Calculated results with some random noise added

diamond cubic Si (Fd-3m), Ga on Si's site next to interstitial Mn | approximate HSE06 | binding energy (positive if they attract) (Fermi level at the valence band's top) 1.5 eV
c-In₂O₃, complex of an aluminum-on-indium substitution and a nitrogen-on-oxygen substitution (Al_In–N_O) | approximate HSE06 (remark: the host may rearrange around Al_In–N_O(+4)) | binding energy (positive if they attract) (Al_In(0) + N_O(+4) → Al_In–N_O(+4)) 0.93 eV
orthorhombic YF₃ (Pnma), diffusion of interstitial sulfur, q = -2 | approximate HSE06 | migration barrier (within the (1 0 0) plane) 0.76 eV
diamond (C), complex of a substitutional aluminum impurity and a substitutional germanium impurity (Al_C–Ge_C) | approximate HSE06 | transition level above valence band (0/-1) 3.86 eV
SiC (P63mc), Ti migration by the interstitial mechanism, 4H, charge +2, unpaired electrons: 2 | approximate HSE06 | migration barrier (within the (0 0 1) plane) 2.93 eV
2H-WSe₂, complex of a molybdenum-on-tungsten substitution and a hydrogen interstitial defect (Mo_W–Hᵢ) | approximate HSE06 | binding energy (positive if they attract) (between neutral defects) 0.29 eV
α-quartz SiO₂ (P3₂21), complex of a sulfur-on-oxygen substitution and a copper interstitial defect (S_O–Cuᵢ) | approximate HSE06 | binding energy (positive if they attract) (between neutral defects) 0.25 eV
wurtzite AlN (P63mc), S on N's site | approximate HSE06 | transition level above valence band (+1/0) 5.46 eV
A-La₂O₃, complex of a nitrogen-on-oxygen substitution and a silicon-on-lanthanum substitution (N_O–Si_La) | approximate HSE06 | binding energy (positive if they attract) (N_O(-1) + Si_La(+1) → N_O–Si_La(0)) 1.01 eV
α-Al2O3 (R-3c), C on Al's site next to Ga on Al's site | approximate HSE06 | binding energy (positive if they attract) (C_Al(+2) + Ga_Al(0) → C_Al–Ga_Al(+2)) 0.28 eV
zircon (ZrSiO₄), complex of a fluorine-on-oxygen substitution and an oxygen monovacancy (F_O–V_O) | approximate HSE06 (remark: the host may rearrange around F_O(-1)) | binding energy (positive if they attract) (F_O(-1) + v_O(0) → F_O–v_O(-1)) 0.61 eV
cubic InP (F4̄3m), complex of a sulfur-on-phosphorus substitution and an indium monovacancy (S_P–V_In) | approximate HSE06 (remark: S_P–v_In can rearrange into a lower defect) | transition level above valence band (-1/-2) 0.27 eV
monoclinic HfO₂, complex of a titanium-on-hafnium substitution and an oxygen monovacancy (Ti_Hf–V_O) | approximate HSE06 | binding energy (positive if they attract) (Ti_Hf(-1) + v_O(+1) → Ti_Hf–v_O(0)) 0.62 eV
zinc-blende GaAs (F-43m), Cu on Ga's site next to interstitial Li | approximate HSE06 | binding energy (positive if they attract) (Cu_Ga(-2) + Li_i(+1) → Cu_Ga–Li_i(-1)) 0.84 eV
wurtzite GaN, complex of an iron-on-gallium substitution and a phosphorus-on-nitrogen substitution (Fe_Ga–P_N) | approximate HSE06 | binding energy (positive if they attract) (Fe_Ga(0) + P_N(+1) → Fe_Ga–P_N(+1)) 1.06 eV
wurtzite BeO (P6₃mc), V_O-mediated C_O diffusion, q = -2 | approximate r2SCAN (remark: At the highest saddle the closed shell isn't the lowest electronic state) | migration barrier (within the (0 0 1) plane) 5.23 eV